crystal  theory  remark  ε(0)
Si₀.₃₄C₀.₄₇N₀.₁₂O₀.₀₇ glass (mass density 2.547 g cm⁻³)  ML-r2SCAN meta-GGA  a learned potential made the glass  11.9
amorphous B32Sn30Zn29W9 oxide  ML-r2SCAN meta-GGA  a learned potential made the glass  11.1
Al₀.₆₁Lu₀.₂Hf₀.₁₉O₁.₅₉₅ glass  ML-r2SCAN meta-GGA  a learned potential made the glass  11.7
Ti₀.₇₁Zr₀.₂₃Ta₀.₀₆O₂.₀₃ glass  ML-r2SCAN meta-GGA  a learned potential made the glass  28.8
As₀.₁₉Sb₀.₄₂Te₀.₁₆S₀.₂₃ glass  ML-r2SCAN meta-GGA  a learned potential made the glass  32.9
Sn₀.₅₅Ge₀.₄₅ glass  ML-r2SCAN meta-GGA  a learned potential made the glass  26.8
La₀.₆₁Sr₀.₃₉O₁.₃₀₅ glass  ML-r2SCAN meta-GGA  a learned potential made the glass  20.4
Al₀.₆₈Ge₀.₃₂O₁.₆₆ glass  ML-r2SCAN meta-GGA  a learned potential made the glass  8.8
Ga₀.₆₄P₀.₃₆O₁.₈₆ glass  ML-r2SCAN meta-GGA  a learned potential made the glass  7.46
Si₀.₅₉P₀.₁₈B₀.₁₃Y₀.₁O₁.₉₇₅ glass  ML-r2SCAN meta-GGA  a learned potential made the glass  4.81
amorphous Zn61Si25Ga14 oxide  ML-r2SCAN meta-GGA  a learned potential made the glass  9.8
Ge₀.₄₄Zr₀.₄₃Ta₀.₁₃O₂.₀₆₅ glass  ML-r2SCAN meta-GGA  a learned potential made the glass  13.8
Hf₀.₃₇Al₀.₃₇Sr₀.₂₆O₁.₅₅₅ glass  ML-r2SCAN meta-GGA  a learned potential made the glass  13.0
La₀.₅₁Ta₀.₄₃Ti₀.₀₆O₁.₉₆ glass  ML-r2SCAN meta-GGA  a learned potential made the glass  21.5
Zr₀.₆La₀.₁₇Ti₀.₁₄Hf₀.₀₉O₁.₉₁₅ glass  ML-r2SCAN meta-GGA  a learned potential made the glass  24.1
silicon calcium oxynitride glass (Ca/(Si+Ca) = 0.33, N/(N+O) = 0.5)  ML-r2SCAN meta-GGA  a learned potential made the glass  9.8